ZnAlPtSc in Cmc2_1, No. 36
functional: ML-r²SCAN
interband ε2 (5 eV): 8.8

In3MgAu in P4/mmm, No. 123
functional: ML-r²SCAN
interband ε2 (5 eV): 1.93

Ca3Ga4Ge4 in Immm
functional: ML-r²SCAN
interband ε2 (5 eV): 6.70

Pt2CuMn4Ti4Sc in I4/mmm, No. 139
functional: ML-r²SCAN
interband ε2 (5 eV): 9.4

ZnPdRuMg in F-43m, No. 216
functional: ML-r²SCAN
interband ε2 (5 eV): 5.42

SnInNi2Sr in P4/nmm, No. 129
functional: ML-r²SCAN
interband ε2 (5 eV): 5.56

Ga7In9Al29Zr3 in C2, No. 5
functional: ML-r²SCAN
interband ε2 (5 eV): 3.66

La6Zr3Fe2Ge9Ir14 in P-4m2
functional: ML-r²SCAN
interband ε2 (5 eV): 10.7

Rh4BaP2 in P4_2/mnm, No. 136
functional: ML-r²SCAN
interband ε2 (5 eV): 6.02

PrLa3P4 in Cmmm
functional: ML-r²SCAN
interband ε2 (5 eV): 7.98

AlAg6Mg in P-1, No. 2
functional: ML-r²SCAN
interband ε2 (5 eV): 3.34

ZnInMg2Sr in I4mm, No. 107
functional: ML-r²SCAN
interband ε2 (5 eV): 3.03

CrReCo2 in P4/mmm, No. 123
functional: ML-r²SCAN
interband ε2 (5 eV): 10.0

Zr8C4N in R-3m, No. 166
functional: ML-r²SCAN
interband ε2 (5 eV): 8.8

YInGe2Pt5Rh2W4 in P3, No. 143
functional: ML-r²SCAN
interband ε2 (5 eV): 11.5

Al2Cu2Pr in P4/nmm, No. 129
functional: ML-r²SCAN
interband ε2 (5 eV): 8.7